Estimates, from a fitted model

Columns: ML-estimated compression modulus [GPa]; ML-estimated Young's modulus [gigapascals]; ML-estimated highest zone-center phonon frequency [wavenumbers]
Sr₀.₉₄Mn₀.₈₁Te₁.₁₇O₅.₂₇S₀.₇₃ is 48.8 64 1011
La₅Ti₅Co₀.₂₅O₁₆.₈ is 158 197 773
KGa₆Re₇ is 157 197 302
Co2OSO3 is 85 99 1021
FeYPd2 is 123 106 206
Ti₂AsC is 177 268 584
LiEuMnO₄ is 132 164 661